Surrogate-model predictions

1. Ir(111) on BaSO4(100) (baryte structure): ML-predicted r²SCAN+rVV10 (remark: this method failed a lab check: a work of adhesion's change between two substrates) interfacial cleavage energy 0.57 J/m^2
2. orthorhombic phosphorus (010)/cubic gallium nitride (110): ML-predicted r²SCAN+rVV10 work of separation (WoS) 0.93 J/m^2
3. orthorhombic chromium tetraboride (001)/rhombohedral La4Ti3O12 (0001): ML-predicted r²SCAN+rVV10 (remark: this method failed a lab check: work of separation) work of separation (WoS) 1.4 J/m^2
4. cubic silver (111)/hexagonal AlTi4N3 (0001): ML-predicted r²SCAN+rVV10 work of separation (WoS) 3.64 J/m^2
5. thallium (0001)–yttrium fluoride (001) (β-YF3 structure) interface: ML-predicted r²SCAN+rVV10 (remark: this method failed a lab check: a work of adhesion's change between two substrates) interfacial cleavage energy 0.42 J/m^2
6. rhenium (0001)–hafnium disilicide (111) (C49 structure) interface: ML-predicted r²SCAN+rVV10 (remark: this method has passed no lab check, and failed one on pairs that react) interfacial cleavage energy 4.23 J/m^2
7. hexagonal Mo2GaC (10-12)/tetragonal CsAgO (110): ML-predicted r²SCAN+rVV10 (remark: this method failed a lab check: work of separation) work of separation (WoS) 1.11 J/m^2
8. P42/ncm AuBr(001) on C2/m AlNbO4(001): ML-predicted r²SCAN+rVV10 work of separation (WoS) 0.19 J/m^2
9. F-43m TiCoSb(110) on I-42d CuGaSe2(101): ML-predicted r²SCAN+rVV10 work of separation (WoS) 1.42 J/m^2
10. Imm2 Cu2GeTe3(121) on P4/mmm NbRu(110): ML-predicted r²SCAN+rVV10 work of separation (WoS) 2.66 J/m^2
11. orthorhombic Cu3Al (021)/rhombohedral aluminum fluoride (10-11): ML-predicted r²SCAN+rVV10 (remark: this method failed a lab check: work of separation) work of separation (WoS) 0.53 J/m^2
12. indium (101)–Ta-terminated tantalum nitride (10−11) (tungsten carbide structure) interface: ML-predicted r²SCAN+rVV10 (remark: this method has passed no lab check, and failed one on pairs that react) interfacial cleavage energy 2.84 J/m^2